Task: estimate the ML-r2SCAN meta-GGA result for Gd$_5$Si$_{10}$Pd$_6$Rh$_4$ (space group I4/mmm).
Answer: ΔE$_f$ -1.01 eV atom⁻¹

Q: What does ML-r2SCAN+rVV10 on a learned potential's paths give for O vacancy hopping in In$_4$SiO$_8$ (space group C2/m) (ion charge: -2, path: the easiest)?
A: The migration barrier is 0.83 eV.

Task: estimate the ML-r2SCAN+rVV10 result for monoclinic PrNbO$_4$(010) on hexagonal AlN(10-10) (remark: this method failed a lab check).
Answer: ideal work of separation 1.95 J m⁻²

Q: What does ML-r2SCAN with HSE06's shift give for Ti$_{0.77}$La$_{0.19}$Ta$_{0.04}$O$_{1.925}$ glass (remark: a learned potential made the glass; this method failed a lab check)?
A: The predicted optical band gap E$_g$ from the Tauc plot is 4.16 eV.